Surrogate-model predictions

Crystal & Space group & System & Method & Remark & Result \\
\hline
polar orthorhombic HfO2 & - & Fe on Hf's site next to N on O's site & ML-estimated HSE06 & - & neutral binding energy 1.34 eV \\
alpha-quartz SiO2 & P3221 & C occupying one O site next to substitutional Ba on the Si site & ML-predicted HSE06 & shallow levels aren't counted & +1/0 thermodynamic level (from VBM) 3.66 eV \\
SiC & - & Nb substituting C and migrating via a C vacancy, q = +4, 3C & ML-r2SCAN & - & hopping barrier for long-range diffusion 4.87 eV \\
molybdenite (MoS2) & P63/mmc & Ti on Mo's site next to Y on Mo's site & surrogate HSE06 & - & pair binding energy for a Fermi level at the valence band's top 0.39 eV \\
wurtzite ZnO & - & Br in place of one O atom next to a Zn vacancy & ML-HSE06 & - & binding energy (positive if they attract) (Fermi level at mid-gap) 2.22 eV \\
h-BN & P63/mmc & Si at a site normally held by B with N occupying one B site as its nearest neighbour & surrogate HSE06 & - & binding energy (Fermi level at the conduction band's bottom) 1.02 eV \\
monoclinic ZrO2 & - & Cu_Zr-H_i complex & ML-predicted HSE06 & shallow levels aren't counted & transition level above valence band (+1/0) 0.67 eV \\
In2O3 & Ia-3 & Mn hopping via vacancies, bixbyite, on In's site, paired with a vacancy of In, charge -2 & ML-estimated r2SCAN & - & hopping barrier for long-range diffusion 2.39 eV \\
Y2O3 & - & Mn(Y) diffusing via V(Y) with charge +1, bixbyite & ML-r2SCAN & - & migration barrier 2.96 eV \\
CuAu-I ordered InGaAs2 & P-4m2 & Zn substituting for Ga next to a single Ca atom replacing Ga, an ordered alloy & ML-HSE06 & - & defect-pair binding energy for Ca_Ga(-1) + Zn_Ga(-1) → Ca_Ga–Zn_Ga(-2) -0.31 eV \\
InGaZnO4 & P2/m & one Hf atom in place of a host Zn atom in the first coordination shell of a single Mn interstitial, an ordered alloy & ML-HSE06 & - & charge-neutral pair binding energy 0.2 eV \\
SiGe, ordered as zinc blende (the real alloy is random) & - & one Mg atom in place of a host Ge atom as a nearest neighbour of interstitial Cr & ML-estimated HSE06 & - & binding energy of the -1 complex 1.13 eV \\
TaC & Fm-3m & F migration by the interstitial mechanism, rock-salt & estimated r2SCAN & - & migration barrier 1.35 eV \\
hafnon (HfSiO4) & - & Sr_Hf-V_Hf complex & surrogate HSE06 & - & binding energy (positive if they attract) (Sr_Hf(0) + v_Hf(0) → Sr_Hf–v_Hf(0)) 1.96 eV \\
zinc-blende ZnSe & - & Ca occupying one Zn site paired with one Ni atom in an interstitial position at nearest-neighbour distance & surrogate HSE06 & - & binding energy of the neutral pair 0.15 eV \\
c-BAs & - & Se on As's site next to Y on B's site & ML-estimated HSE06 & shallow levels aren't counted & location of ε(+1/-1) above the valence band edge 1.71 eV \\
α-Al2O3 & R-3c & iodine on the oxygen site next to nitrogen substituting for oxygen & surrogate HSE06 & shallow levels aren't counted & depth of the +4/+3 level below the CBM 7.45 eV \\
hexagonal La2O3 & - & Ge substituting for La in the first coordination shell of one Ti atom in place of a host La atom & ML-estimated HSE06 & shallow levels aren't counted & energy of the -3/-4 transition above the valence band top 4.63 eV \\
β-Ga2O3 & - & Li on Ga's site next to Sb on Ga's site & ML-predicted HSE06 & shallow levels aren't counted & location of ε(+2/+1) above the valence band edge 0.71 eV \\
germanium & - & Bi at a site normally held by Ge next to a vacancy on the Ge sublattice & ML-predicted HSE06 & - & binding energy (attraction positive) for Bi_Ge(+1) + v_Ge(-2) → Bi_Ge–v_Ge(-1) 1.48 eV \\
SrTiO3 & I4/mcm & Ta migration by the interstitial mechanism, tetragonal, charge +2 & ML-HSE06 & - & diffusion barrier 2.23 eV \\
rutile GeO2 & - & Pt interstitial [+4] & ML-predicted r2SCAN & - & migration barrier 2.06 eV \\
beta-Si3N4 & P63/m & one Ag atom in place of a host Si atom and one Te atom in place of a host N atom on neighbouring sites & surrogate HSE06 & - & binding energy of the -2 complex 2.73 eV \\
C & Fd-3m & fluorine replacing a carbon atom beside an aluminum atom occupying a carbon site & surrogate HSE06 & shallow levels aren't counted & 0/-1 thermodynamic level (from VBM) 3.19 eV \\
rock-salt MgO & - & vacancy-mediated As_Mg (V_Mg partner) in charge state +1 & ML-estimated HSE06 & - & migration barrier 3.03 eV \\
wurtzite AlN & - & V_Al defect paired with an extra Li atom between lattice sites at nearest-neighbour distance & surrogate HSE06 & shallow levels aren't counted & charge transition level (0/-1) below the conduction band minimum 3.95 eV \\
Cu2O & Pn-3m & As on Cu's site next to La on Cu's site & ML-estimated HSE06 & shallow levels aren't counted & position of the +2/+1 level above the VBM 1.21 eV \\
anatase TiO2 & I41/amd & O at a site normally held by Ti and interstitial Ni on neighbouring sites & ML-HSE06 & - & pair binding energy (O_Ti(+1) + Ni_i(+2) → O_Ti–Ni_i(+3)) 0.49 eV \\
GaN & - & Ag interstitial, q = +1, wurtzite & ML-r2SCAN & - & kinetic barrier to long-range diffusion 0.79 eV \\
HfZrO4 & Pc & Li on Zr's site next to Ta on Hf's site, an ordered alloy & ML-HSE06 & - & energy gain upon Li_Zr(+1) + Ta_Hf(+1) → Li_Zr–Ta_Hf(+2) 0.17 eV \\
ZnS & F-43m & vacancy-mediated N diffusion, zinc-blende, on S's site, paired with a vacancy of S, charge +1 & ML-HSE06 & - & rate-limiting migration barrier 2.07 eV \\
zinc-blende GaP & F-43m & complex of Nb at a Ga site and a vacancy on the P site & ML-HSE06 & shallow levels aren't counted & transition level above valence band (+1/0) 0.88 eV \\